Estimated by a model fitted to DFT

Crystal	Symmetry	System	Method	Remark	Result
α-quartz SiO2	-	nearest-neighbour pair of a single Si vacancy and substitutional Mg on the Si site	surrogate HSE06	shallow levels aren't counted	position of the 0/-1 level above the VBM 2.92 eV
monoclinic ZrO2	P21/c	Y on Zr's site next to a vacancy of Zr	estimated HSE06	shallow levels aren't counted	thermodynamic -1/-3 level above the valence band 2.14 eV
diamond cubic Si	-	single N interstitial and Ag substituting for Si side by side	ML-HSE06	shallow levels aren't counted	position of the 0/-1 level above the VBM 0.78 eV
β-Si3N4	-	Sc_Si-Si_N complex	ML-predicted HSE06	shallow levels aren't counted	E(0/-2) − E_VBM 3.87 eV
wurtzite AlN	-	Ba_Al-O_N pair	ML-predicted HSE06	shallow levels aren't counted	transition level for +1/0 relative to the VBM 1 eV
β-Ga2O3	-	P at an O site next to a K interstitial	ML-HSE06	shallow levels aren't counted	location of ε(+2/0) above the valence band edge 2.27 eV
ceria (CeO2)	Fm-3m	Be_Ce-P_O complex	surrogate HSE06	shallow levels aren't counted	+1/-1 charge-state transition energy above the VBM 2.54 eV
monoclinic HfO2	-	Fe_Hf-Ta_Hf pair	estimated HSE06	shallow levels aren't counted	thermodynamic -1/-2 level above the valence band 5.04 eV
wurtzite GaN	P63mc	Cl on the N sublattice in the first coordination shell of F occupying one N site	ML-estimated HSE06	shallow levels aren't counted	+2/0 ionization level above the VBM 3.02 eV
4H-SiC	-	complex of silver on the silicon site and interstitial hydrogen	ML-HSE06	shallow levels aren't counted	position of the 0/-1 level above the VBM 1.1 eV
bixbyite Y2O3	-	Hf on Y's site next to interstitial Na	ML-HSE06	shallow levels aren't counted	ε(+2/+1) referenced to the valence band edge 4.89 eV
diamond	-	substitutional Au on the C sublattice paired with a C_i interstitial	estimated HSE06	shallow levels aren't counted	+2/+1 thermodynamic level (from VBM) 0.16 eV